Estimates from a network trained on simulations (not simulated directly):

Compound, Symmetry, Case, Method, Remark, Result
Au(111) on CaZrO3(001) (orthorhombic perovskite structure), -, -, ML-r2SCAN+rVV10 with HSE06 band edges, -, electron Schottky barrier 2.66 eV
MgMnScO4, P2/m, -, ML-r2SCAN+U, -, B_0 150 GPa
BaCaCe₂O₆, P2₁/m, -, ML-HSE, -, predicted electronic band gap 4.13 eV
La₄Pd₃Sb₈, I4̄2m, (101) surface plane, ML-r²SCAN, -, WF 4.16 eV
Li/Si-doped B₂O₃ glass (14 cation % Li and 5 cation % Si), -, -, ML-r2SCAN+rVV10, a learned potential made the glass, gravimetric density 2.05 g/cm^3
Ca₂N contact to 1L WS₂, -, -, ML-r2SCAN+rVV10 with HSE06 band edges, this method failed a lab check, electron Schottky barrier 0.42 eV
CdBeTe2, Pna21, interstitial Be, ML-DD-RSH-CAM, further charges may be stable, transition level ε(+/0) measured from the VBM 1.83 eV
amorphous Si60Ta40 oxynitride with 12% N, -, -, an ML model of a learned potential, -, specific mass 4.29 g/cm^3
"IrPt/a-ZrO₂ interface, with 7 interfacial O atoms per nm²", -, -, ML-r²SCAN, a learned potential made the glass; this method failed a lab check, EWF 6.07 eV
P63/mmc TlInS2(0001) on Fm-3m TmN(100), -, -, ML-r2SCAN+rVV10 with HSE06 band edges, 4f levels left out, barrier height for holes going from TlInS₂ to TmN -0.10 eV
ordered GaSb₀.₇₅P₀.₂₅, P4̄3m, "neutral missing antimony atom (VSb), Sb-rich", ML-r²SCAN, -, ΔE_f 2.95 eV
As₃La₆Pd₁₆Si₇, P3, -, ML-r²SCAN, -, B_0 122 GPa